Surrogate-model predictions

- m-zirconium(IV) oxide, Zr-site Ge adjacent to O-site Se: surrogate HSE06 (remark: shallow levels aren't counted) transition level below conduction band (+6/+4) 4.98 eV
- 2H-tungsten(IV) sulfide [#194], vacant S site adjacent to Be in an interstitial position: ML-predicted HSE06 binding energy (positive if they attract) (v_S(-1) + Be_i(0) → v_S–Be_i(-1)) 1.78 eV
- elemental silicon, substitutional Pd adjacent to substitutional S: ML-predicted HSE06 (remark: shallow levels aren't counted) transition level above valence band (+1/0) 0.67 eV
- trisilicon tetranitride [#176], Zn interstitial migration, β-phase, 2+ charge state: ML-predicted r2SCAN migration barrier 0.04 eV
- polar orthorhombic hafnium(IV) oxide [#29], F in an interstitial position adjacent to N in an interstitial position: surrogate HSE06 (remark: shallow levels aren't counted) transition level above valence band (+3/+2) 0.87 eV
- CuAu-I ordered In0.5Ga0.5As, Ni in an interstitial position adjacent to O in an interstitial position, ordered arrangement of the alloy atoms: ML-predicted HSE06 binding energy (positive if they attract) (between neutral defects) 0.31 eV
- sapphire (aluminum(III) oxide), O-site F adjacent to Al-site Na: estimated HSE06 binding energy (positive if they attract) (between neutral defects) 8.13 eV
- aluminium arsenide, Br interstitial migration, 1- charge state: surrogate r2SCAN migration barrier 1.11 eV
- TaC [Fm-3m], I migration by the vacancy mechanism, rock-salt, on C's site, paired with a vacancy of C: ML-estimated r2SCAN migration barrier 4.47 eV
- β-Ga2O3 [C2/m], S on O's site next to Y on Ga's site: surrogate HSE06 binding energy (positive if they attract) (S_O(+4) + Y_Ga(0) → S_O–Y_Ga(+4)) 0.05 eV
- titanium(IV) oxide [#136], diffusion of Ti-site Sb via Ti vacancies, rutile, 3- charge state: surrogate r2SCAN migration barrier 2.34 eV
- yttrium aluminium garnet [#230], Be interstitial migration, garnet, 2+ charge state: ML-estimated r2SCAN migration barrier 0.89 eV
- alpha-quartz silicon(IV) oxide [#154], K in an interstitial position adjacent to Li in an interstitial position: estimated HSE06 (remark: shallow levels aren't counted) transition level above valence band (+2/0) 5.03 eV
- ordered Hf0.5Zr0.5O2 [#7], Zr-site Be adjacent to a vacant Hf site, ordered arrangement of the alloy atoms: estimated HSE06 (remark: shallow levels aren't counted) transition level above valence band (0/-1) 1.47 eV
- cubic diamond (carbon), substitutional P adjacent to Cl in an interstitial position: estimated HSE06 binding energy (positive if they attract) (P_C(+1) + Cl_i(-1) → P_C–Cl_i(0)) 1.62 eV
- cubic Sc2O3 [Ia-3], Ga on Sc's site next to Se on O's site: surrogate HSE06 (remark: shallow levels aren't counted) transition level above valence band (+2/0) 1.68 eV
- gallium(III) antimonide, diffusion of Ga-site P via Ga vacancies, 1- charge state: surrogate r2SCAN migration barrier 1.99 eV
- tetragonal SrTiO3 [I4/mcm], Br on O's site next to La on Sr's site: ML-estimated HSE06 (remark: shallow levels aren't counted) transition level above valence band (+4/+2) 0.45 eV
- wurtzite AlN [P63mc], Zn on Al's site next to interstitial K: ML-predicted HSE06 binding energy (positive if they attract) (Zn_Al(0) + K_i(+1) → Zn_Al–K_i(+1)) 0.35 eV
- germanium, substitutional O adjacent to O in an interstitial position: surrogate HSE06 binding energy (positive if they attract) (between neutral defects) 1.2 eV
- indium monophosphide, P-site F adjacent to P-site N: ML-HSE06 (remark: shallow levels aren't counted) transition level above valence band (+2/+1) 0.85 eV
- 4H-carborundum, C-site Bi adjacent to Si-site Se: surrogate HSE06 (remark: shallow levels aren't counted) transition level above valence band (+3/+2) 1.15 eV
- cadmium(II) telluride, F interstitial migration, 1- charge state: ML-HSE06 migration barrier 0.94 eV
- bromellite (beryllium monoxide), Be-site Sc adjacent to Be-site Ti: estimated HSE06 (remark: shallow levels aren't counted) transition level above valence band (+2/+1) 4.48 eV